Q: What does ML-r2SCAN+rVV10 with HSE06 band edges give for Re(0001) on Sr-ended SrHfO3(101) (orthorhombic perovskite structure)?
A: The electron barrier height is 2.3 eV.

Q: What does ML-r2SCAN+U give for AcCrTeO6 in P-1?
A: The heat of formation is -2.4 eV atom⁻¹.

Q: What does ML-RPBE give for the (114) surface plane of Ni5Mg2Sb in I4/mmm?
A: The Ead of H using RPBE is -0.7 eV.

Task: estimate the ML-HSE06 result for Pd4MgP in R3.
Answer: predicted E_gap 0.0 eV

Task: estimate the ML-r2SCAN+rVV10 result for Fm-3m Li2S(111) on Fm-3m ScS(100), fit 2 (remark: this method failed a lab check).
Answer: work of separation per unit area 0.5 J/m^2

Task: estimate the ML-r2SCAN result for a neutral nitrogen monovacancy in La4Zn2N in I41/amd (N-rich).
Answer: formation enthalpy 3.8 eV

Q: What does ML-DD-RSH-CAM give for substitutional cobalt on the arsenic site in MgAs2 in I4122 (remark: further charges may be stable)?
A: The trap level Et − Ev (+1/0) is 0.4 eV.

Task: estimate the ML-r2SCAN+rVV10 result for ordered Ba2.25Sr0.75BiP in Pmmn.
Answer: bulk modulus 31 GPa

Q: What does ML-r2SCAN give for Zr2Rh3Sb in P63/mmc?
A: The predicted E_gap is 0.0 eV.

Q: What does an ML model of a dielectric-dependent hybrid + SOC give for lead titanate/LaAlxIn1−xO3 (x = 0.5), strained to SrTiO3 (001) (remark: this method failed a lab check)?
A: The conduction band offset (second layer relative to the first layer) is 2.8 eV.

Task: estimate the ML-HSE06 + SOC result for indium arsenide/GaAs1−xSbx (x = 0.75), strained to InP (001) (remark: this method failed a lab check).
Answer: valence band offset (first layer relative to the second layer) -0.5 eV

Task: estimate the ML-HSE06 result for Cs5CuBi2 in Pmmn.
Answer: predicted E_gap 0.9 eV